Estimates for ideal, clean interfaces

hexagonal BaAgP(11-20) deposited on orthorhombic GeSe(100) by surrogate r²SCAN+rVV10 => work of separation W<sub>sep</sub> 0.8 J/m2
orthorhombic CoB(210) deposited on cubic LaPb<sub>3</sub>(100) by surrogate r²SCAN+rVV10 => work of separation W<sub>sep</sub> 2.3 J/m2
Pt<sub>3</sub>Sn(111)/La<sub>2</sub>O<sub>3</sub>(0001) by surrogate r²SCAN+rVV10 (remark: this method failed a lab check: a work of adhesion's change between two substrates) => work of separation W<sub>sep</sub> 1.2 J/m2
P-3m1 SrZn2P2(10-11) on P4/nmm BiOCl(001) by surrogate r²SCAN+rVV10 => work of separation W<sub>sep</sub> 0.5 J/m2
orthorhombic SrV<sub>2</sub>O<sub>6</sub>(001) deposited on tetragonal AlGaAs<sub>2</sub>(100) [zincblende (110)] by surrogate r²SCAN+rVV10 => work of separation W<sub>sep</sub> 0.6 J/m2
R-3m LiRhO2(0001) on R-3c Al2O3(0001) by surrogate r²SCAN+rVV10 => work of separation W<sub>sep</sub> 2 J/m2
hexagonal Dy(0001) deposited on cubic TaN(100) by surrogate r²SCAN+rVV10 => work of separation W<sub>sep</sub> 2.9 J/m2
hexagonal Zr<sub>3</sub>Al<sub>3</sub>C<sub>5</sub>(0001) deposited on hexagonal Ta<sub>5</sub>N<sub>6</sub>(0001) by surrogate r²SCAN+rVV10 => work of separation W<sub>sep</sub> 2.8 J/m2